Machine-learning estimates, not calculations

With ML-predicted HSE06 hybrid DFT, we obtain for the F–C complex ($\mathrm{F_{C}}$–$\mathrm{C_{i}}$) in 4H-SiC (remark: shallow levels aren't counted) a (2+/+) defect level above the top of the valence band of 0.13 eV.

Calculations on the C–W complex ($\mathrm{C_{O}}$–$\mathrm{W_{Al}}$) in theta-Al$_{2}$O$_{3}$ with surrogate HSE06 hybrid DFT (remark: shallow levels aren't counted) yield a (0/-) defect level above the top of the valence band of 4.68 eV.